Estimates, from a fitted model

Table. ML-estimated index of refraction.
CuBrF, 2.12
SnI0.1Cl1.9, 2.21
Sr3Ga3Si2SbO14, 1.72
Ba0.1638Ca0.175Pb0.552Cd0.1092F2 [Fm-3m], 1.67
CdSb6S8Br4 [P-1], 3.02
Pb0.56Bi0.5Ti0.44Co0.5O3, 2.57
Bi0.87FeO6PbSm0.13Ti, 2.61
GdPd0.92Au0.08Bi, 4.26
Tl2Si4O9, 1.80
SrAl2NiF10, 1.40
NaAs3F10, 1.45
Cs2BeS2(H2O)2, 1.69
Na4Fe2Ge4S2O19, 1.69
NaP(HS2)2, 1.95
SrNdGaO4, 2.02
Fe3(BO3)2, 1.85